Estimated by a model fitted to DFT

Q: What does surrogate r²SCAN+rVV10 give for Fd-3m HfW2(110) on P63/mmc Ti2AlC(0001)?
A: The work of separation is 4.41 J/m².

Task: estimate the surrogate r²SCAN+rVV10 result for a NiSi(001)/Ca(111) stack.
Answer: work of separation 2.43 J/m²

Task: estimate the surrogate r²SCAN+rVV10 result for a V(110)/Fe2O3(10-11) stack (remark: this method failed a lab check: work of separation).
Answer: work of separation 4.07 J/m²

Task: estimate the surrogate r²SCAN+rVV10 result for an InGaSb2(100) [zincblende (110)]/SiC(110) [F-43m] stack.
Answer: work of separation 1.75 J/m²

Q: What does surrogate r²SCAN+rVV10 give for Fm-3m Pb(111) on Fm-3m SnF3(110) (remark: this method failed a lab check: work of separation)?
A: The work of separation is 0.42 J/m².

Q: What does surrogate r²SCAN+rVV10 give for a Nb3Sn(111)/PrCd(100) stack?
A: The work of separation is 2.72 J/m².

Q: What does surrogate r²SCAN+rVV10 give for an YPt2(111)/YScO3(110) stack (remark: this method failed a lab check: work of separation)?
A: The work of separation is 2.25 J/m².

Task: estimate the surrogate r²SCAN+rVV10 result for P6/mmm YSi2(11-20) on R3m Sb2TeSe2(0001) (remark: this method failed a lab check: work of separation).
Answer: work of separation 0.53 J/m²

Q: What does surrogate r²SCAN+rVV10 give for the interface between TiN(001) and B-terminated ScB2(0001) (aluminium diboride structure) (remark: this method has passed no lab check, and failed one on pairs that react)?
A: The work of separation is 2.64 J/m².

Task: estimate the surrogate r²SCAN+rVV10 result for a LiZn(111)/tetragonal MoO2(101) stack.
Answer: work of separation 2.05 J/m²

Q: What does surrogate r²SCAN+rVV10 give for Al(111) on C(0001) (graphite structure) (remark: this method failed its lab check)?
A: The work of separation is 0.22 J/m².

Q: What does surrogate r²SCAN+rVV10 give for Pm-3m SmRh(100) on P63/mmc Ho(10-11)?
A: The work of separation is 3.92 J/m².

Task: estimate the surrogate r²SCAN+rVV10 result for P4/mmm FePd(001) on Fm-3m Li2O(111) (remark: this method failed a lab check: work of separation).
Answer: work of separation 1.3 J/m²

Task: estimate the surrogate r²SCAN+rVV10 result for Cmcm Hf3AlN(010) on Pnma Ca2Ge(100) (remark: this method failed a lab check: work of separation).
Answer: work of separation 1.85 J/m²

Q: What does surrogate r²SCAN+rVV10 give for a TaRu(101)/ZrSi2(021) stack?
A: The work of separation is 3.73 J/m².

Task: estimate the surrogate r²SCAN+rVV10 result for the interface between CuPd(110) and KTaO3(110) (cubic perovskite structure) (remark: this method failed a lab check: a work of adhesion's change between two substrates).
Answer: work of separation 0.9 J/m²

Q: What does surrogate r²SCAN+rVV10 give for a Zr(0001)/hexagonal GaN(0001)B stack (remark: this method failed a lab check: work of separation)?
A: The work of separation is 4.17 J/m².

Task: estimate the surrogate r²SCAN+rVV10 result for a WB(001)/ScB2(0001) stack.
Answer: work of separation 4.81 J/m²

Q: What does surrogate r²SCAN+rVV10 give for a LaGa2(10-12)/Ca2AsI(10-14) stack (remark: this method failed a lab check: work of separation)?
A: The work of separation is 0.97 J/m².

Q: What does surrogate r²SCAN+rVV10 give for P4mm BaTiO3(100) on I-42m Cu2HgSiTe4(001)?
A: The work of separation is 0.8 J/m².

Task: estimate the surrogate r²SCAN+rVV10 result for a Nb4AlC3(0001)/BaMg2Bi2(0001) stack (remark: this method failed a lab check: work of separation).
Answer: work of separation 2.07 J/m²

Task: estimate the surrogate r²SCAN+rVV10 result for a TiAl(101)/AuZn(110) stack.
Answer: work of separation 2.98 J/m²

Q: What does surrogate r²SCAN+rVV10 give for P-3m1 SrZn2P2(10-11) on Pm-3m KMgF3(100)?
A: The work of separation is 0.69 J/m².

Task: estimate the surrogate r²SCAN+rVV10 result for Pmmm KAuO2(001) on P3121 BaZnO2(10-10).
Answer: work of separation 0.69 J/m²

Task: estimate the surrogate r²SCAN+rVV10 result for the interface between Be(0001) and CaO(001) (rock salt structure) (remark: this method failed a lab check: a work of adhesion's change between two substrates).
Answer: work of separation 0.68 J/m²

Q: What does surrogate r²SCAN+rVV10 give for a Pt3Si(11-1)/SnSe(100) [Pnma] stack (remark: this method failed a lab check: work of separation)?
A: The work of separation is 1.29 J/m².

Q: What does surrogate r²SCAN+rVV10 give for a Ba3SnO(110)/Ca3SiO(100) stack (remark: this method failed a lab check: work of separation)?
A: The work of separation is 0.8 J/m².

Q: What does surrogate r²SCAN+rVV10 give for the interface between Sb(0001) and OsO2(110) (rutile structure) (remark: this method has passed no lab check, and failed one on pairs that react)?
A: The work of separation is 1 J/m².

Q: What does surrogate r²SCAN+rVV10 give for a DyH2(111)/PbTe(100) stack (remark: this method failed a lab check: work of separation)?
A: The work of separation is 0.94 J/m².

Task: estimate the surrogate r²SCAN+rVV10 result for a Pt(110)/Co2AlSi2(0001) stack.
Answer: work of separation 4.54 J/m²

Task: estimate the surrogate r²SCAN+rVV10 result for a WC(10-10)/AgScSe2(10-10) stack (remark: this method failed a lab check: work of separation).
Answer: work of separation 1.36 J/m²

Task: estimate the surrogate r²SCAN+rVV10 result for P-421c Pd4S(100) on P-43m Cu3VS4(110) (remark: this method failed a lab check: work of separation).
Answer: work of separation 1.77 J/m²